These calculated values have been blurred a little, so none is exact

At the approximate HSE06 level, a vacancy of Hf next to a vacancy of O in HfO2 (Pca21) (remark: the host may rearrange around v_Hf–v_O(+1); the host may rearrange around v_Hf–v_O(0)) shows a (+/0) thermodynamic transition level above the valence band edge of 1 eV.